Machine-learning estimates, not calculations

cubic Cu<sub>3</sub>Au(100) on a tetragonal MnGa(001) substrate by estimated r²SCAN+rVV10 -> ideal work of separation 3.25 J/m2
fcc Cu(100) on a rock-salt NiO(100) substrate by estimated r²SCAN+rVV10 (remark: this method failed a lab check: work of separation) -> ideal work of separation 1.29 J/m2
fcc Pd(100) on a cubic Pd<sub>3</sub>Sn(100) substrate by estimated r²SCAN+rVV10 -> ideal work of separation 4.06 J/m2
cubic Li<sub>2</sub>Se(110) on an orthorhombic InOF(101) substrate by estimated r²SCAN+rVV10 -> ideal work of separation 1.25 J/m2
interface between Re(0001) and ζ-Fe2N-structured Mo<sub>2</sub>C(101) by estimated r²SCAN+rVV10 (remark: this method has passed no lab check, and failed one on pairs that react) -> ideal work of separation 4.54 J/m2
tetragonal AgGaSe<sub>2</sub>(101) on a delafossite CuCrO<sub>2</sub>(1-102) substrate by estimated r²SCAN+rVV10 -> ideal work of separation 1.05 J/m2
Ba(110) on ZrO2(110) (polar orthorhombic hafnia structure) by estimated r²SCAN+rVV10 (remark: this method failed a lab check: a work of adhesion's change between two substrates) -> ideal work of separation 1.2 J/m2
Fd-3m LaMg2(100) on Imma Zn2SnO4(010) [spinel (110)] by estimated r²SCAN+rVV10 (remark: this method failed a lab check: work of separation) -> ideal work of separation 3.99 J/m2
cubic BaO(100) on a tetragonal BaSrTi<sub>2</sub>O<sub>6</sub>(110) [perovskite (100)] substrate by estimated r²SCAN+rVV10 -> ideal work of separation 3.03 J/m2
hexagonal TiB<sub>2</sub>(0001) on a fcc Cu(110) substrate by estimated r²SCAN+rVV10 -> ideal work of separation 4.28 J/m2
interface between Ce(111) and Re-terminated rhenium diboride-structured ReB<sub>2</sub>(0001) by estimated r²SCAN+rVV10 (remark: this method has passed no lab check, and failed one on pairs that react) -> ideal work of separation 3.95 J/m2
P63/m Nb3S4(11-20) on Pmmn Cu3Al(001) by estimated r²SCAN+rVV10 -> ideal work of separation 1.08 J/m2
cubic SrF<sub>2</sub>(111) on an orthorhombic HfGeTe<sub>4</sub>(010) substrate by estimated r²SCAN+rVV10 -> ideal work of separation 0.17 J/m2
F-43m ThNiSn(110) on P21/c Ca3WO6(10-1) by estimated r²SCAN+rVV10 -> ideal work of separation 1.58 J/m2
interface between Mg(0001) and rock salt-structured LiCl(001) by estimated r²SCAN+rVV10 (remark: this method failed a lab check: a work of adhesion's change between two substrates) -> ideal work of separation 0.19 J/m2
β-Ta<sub>2</sub>N(10-10) on a CsCl-type TlCl(110) substrate by estimated r²SCAN+rVV10 (remark: this method failed a lab check: work of separation) -> ideal work of separation 1.45 J/m2
Pm-3m BaMoO3(100) on Pm-3m SrHg(100) by estimated r²SCAN+rVV10 -> ideal work of separation 2.66 J/m2
L10 NbIr(110) on a rhombohedral CaGa<sub>2</sub>As<sub>2</sub>(10-14) substrate by estimated r²SCAN+rVV10 (remark: this method failed a lab check: work of separation) -> ideal work of separation 2.28 J/m2
hexagonal AuSn(0001) on a CrB-type NiB(110) substrate by estimated r²SCAN+rVV10 -> ideal work of separation 2.23 J/m2
P-31m Ta2N(0001) on F-43m BN(111)A by estimated r²SCAN+rVV10 (remark: this method failed a lab check: work of separation) -> ideal work of separation 5.03 J/m2
hexagonal Zr(10-11) on a trigonal SiTe<sub>2</sub>(0001) substrate by estimated r²SCAN+rVV10 -> ideal work of separation 2.98 J/m2
tetragonal Hf<sub>3</sub>Te<sub>2</sub>(001) on a trigonal SrZn<sub>2</sub>P<sub>2</sub>(10-11) substrate by estimated r²SCAN+rVV10 (remark: this method failed a lab check: work of separation) -> ideal work of separation 0.38 J/m2
cubic CoSi(100) on a hexagonal Hf<sub>2</sub>S(10-10) substrate by estimated r²SCAN+rVV10 -> ideal work of separation 2.66 J/m2
tetragonal Ta<sub>2</sub>Se(001) on a cubic LaS(100) substrate by estimated r²SCAN+rVV10 -> ideal work of separation 0.87 J/m2